Surrogate-model predictions

{"compound": "m-HfO2", "system": "Li_{i}-Nb_{Hf} associate", "method": "ML-estimated HSE", "remark": "shallow levels aren't counted", "transition level above valence band (+1/0) [eV]": 4.15}